Estimates, from a fitted model

For each compound: ML-estimated volume per atom [Å³ per atom]; ML-estimated total thermal conductivity [W/(m K)]; ML-estimated Debye temperature Θ_D [K]; ML-estimated highest zone-centre phonon frequency [cm⁻¹]; ML-estimated indentation hardness [gigapascals]
GeB5H11C2.7O0.3: 9.82, 3.40, 338, 3000, 2.1
ZnHgCl4O4Ni4: 15.36, 2.35, 268, 640, 3.2
K2NaCaCl6: 28.0, 1.56, 236, 280, 0.62
SrH12C2Br2N8O10: 11.31, 1.08, 265, 3700, 0.72
Zn2TiNa2SiO7: 12.27, 1.99, 460, 910, 5.8
LaC3: 15.23, 18.4, 345, 2000, 5.6
Yb0.9Pr0.1P3O9 (C2221): 13.58, 3.38, 406, 1300, 7.2
Mn3As2P6H26Se6O8: 13.54, 1.26, 244, 2600, 1.4
V3B7IO13 (F-43c): 9.40, 8.2, 702, 1200, 15
Ru2Tb2O7: 11.97, 3.93, 475, 690, 15
Ti0.77Fe3O0.23: 12.32, 12.9, 431, 400, 7.6
BaZnH8C4O9: 10.55, 1.46, 313, 3000, 2.0
MgPHO3: 11.01, 3.64, 559, 2100, 5.4
CdDy2Sb2: 27.6, 4.40, 218, 180, 3.0
YbCaCl4: 26.5, 1.23, 233, 260, 1.1
Tl2Fe: 21.2, 7.9, 142, 150, 1.3
FeRb2Br4: 33.7, 0.81, 146, 210, 0.59
Sm3W2O9: 13.02, 2.81, 398, 770, 8
SmCsTe4: 37.5, 0.77, 161, 180, 1.4
CsTi0.4Nb0.6P2S8: 26.4, 1.02, 197, 660, 1.6
Zn7K4P6O24: 14.26, 1.91, 350, 1100, 4.0
MnAsRbSe3: 29.6, 0.92, 159, 290, 0.9
N2H12CuBr4Se2: 14.09, 0.96, 195, 2700, 1.0
O4H3CdI2N2: 16.36, 0.99, 166, 2700, 0.9